Estimates, from a fitted model

The ML-estimated band-gap energy of Cs0.16Rb0.84GeI3 has a value of 1.7 eV.